Learned estimates of DFT results for possibly hypothetical materials (not calculations):

When P63/m Nb3Te4(10-10) on Fm-3m HgF2(100) is calculated with ML-r²SCAN+rVV10, the d_min (film–substrate) is 1.94 Å. We ran ML-r²SCAN+rVV10 on a SrO(100) (Fm-3m)/SiS₂(110) (Ibam) junction and found that its d_min (film–substrate) is 3.20 Å. When an YGe(010) (Cmcm)/CuAlTe₂(001) (I-42d) junction is calculated with ML-r²SCAN+rVV10, the d_min (film–substrate) is 2.72 Å. When P63/mmc TiSe(10-10) on Fm-3m Ag(111) is calculated with ML-r²SCAN+rVV10, the d_min (film–substrate) is 2.61 Å.